Neural-network predictions for real and hypothetical materials (not calculations)

We ran ML-r2SCAN+rVV10 on Tl(0001) on rhombohedral perovskite-type LaAlO3(11−20) (remark: this method failed a lab check) and found that its interface separation energy is 0.54 J/m^2.

When Rh3CuAl4 intermetallic (P4/mmm, no. 123) is calculated with ML-r²SCAN, the bare plasma frequency ω_pl is 4.70 eV.

When Rh2Ge on ZnO(10-10) is calculated with ML-r²SCAN, the interfacial energy is 1.40 J/m^2.

We ran ML-r2SCAN with hybrid band edges on an amorphous AlN gate dielectric on single-layer MoSe2 (remark: a learned potential made the glass; this method failed a lab check) and found that its conduction band offset (insulator relative to the semiconductor) is 1.19 eV.

We ran ML-r²SCAN on SrSnV2O8 (P-3m1) (remark: without LO-TO splitting) and found that its highest Γ-point phonon frequency is 990 cm⁻¹.

We ran ML-vdW-DF-cx on Ti2Nb3Mo4 intermetallic (P-3m1, no. 164) and found that its E_f is -0.08 eV/atom.

We ran ML-DD-RSH-CAM on K on Ba's site in Ba2SrTeO6 (R-3) (remark: further charges may be stable) and found that its transition level ε(-/0) measured from the VBM is 1.87 eV.

We ran ML-r²SCAN on amorphous Y29Si26Al26Mg19 oxide (remark: a learned potential made the glass) and found that its formation energy is -3.25 eV/atom.

We ran ML-r²SCAN on Mg2PdBi intermetallic (F-43m, no. 216) and found that its bulk modulus B_0 is 70 GPa.

We ran ML-HSE06 + SOC on InAs/In0.6875Al0.3125As0.5P0.5, strained to InAs (001) (remark: this method failed a lab check) and found that its conduction band offset (second layer relative to the first layer) is 0.61 eV.

When an O atom occupying an Al lattice site (O_{Al}) in cesium aluminum telluride CsAlTe2 (I-42d, no. 122) is calculated with an ML model of the study of a defect (r2SCAN, against HSE06's band edges, with one trapped carrier's self-interaction removed) (remark: further charges may be stable), the defect formation energy at mid-gap under the most favorable growth conditions is 2.43 eV.

We ran ML-r²SCAN on Ba2MgGe3Al4 (R3, no. 146) and found that its estimated VBM–CBM gap is 0.00 eV.